Wherever a method is named below, the value is a machine-learned estimate of what it would give, not a calculation or measurement. Some random noise has been added.

Our estimated r2SCAN estimate of the dopant segregation energy for a single C atom replacing Si placed at the Zr2Si-on-Si(111) interface (remark: an idealized interface) is -0.7 eV.
The estimated r2SCAN value of the bulk-to-interface transfer energy (dopant energy at the best interface site minus that in the semiconductor) for an interface between Zr3Si2 and Ge(110) containing interstitial Cl (remark: an idealized interface) is -3.2 eV.
Applied to one P atom in place of a host Si atom at the buried interface of IrO2-covered SiGe(001) (remark: an idealized interface), estimated r2SCAN gives the dopant segregation energy (best interface site relative to the semiconductor interior, negative if the interface is preferred) as about -1.3 eV.
We report the estimated r2SCAN dopant segregation energy (positive if the dopant prefers the semiconductor interior to every interface site) for a substitutional Be atom at the boundary between SiGe(110) and a film of Zr2Si (relaxed from COD 2310931) (remark: an idealized interface) as -1.7 eV.
We report the estimated r2SCAN segregation energy (negative when the best interface site is more stable than a site inside the semiconductor) for Ga occupying one Ge site at the interface between NbGe2 (CrSi2 type) and Ge(110) (remark: an idealized interface) as about -0.32 eV.
In the estimated r2SCAN description of a single Cu interstitial at the buried interface of Al-covered Si(001) (remark: an idealized interface), the best-site segregation energy is -1.5 eV.
In the case of the Te_Si substitutional defect sitting between the Ga film and the SiGe(001) surface (remark: an idealized interface), the segregation energy from estimated r2SCAN is -1.5 eV.
For reference, the estimated r2SCAN dopant segregation energy for Se occupying one Si site at the interface that Si(110) forms with NbPt2 (remark: an idealized interface) is -2.2 eV.
The estimated r2SCAN result for the segregation energy (minimum dopant energy over interface sites minus its energy within the semiconductor) of Bi on a host lattice site at the plane of contact between YGa and Si(111) (remark: an idealized interface) is about -2.2 eV.
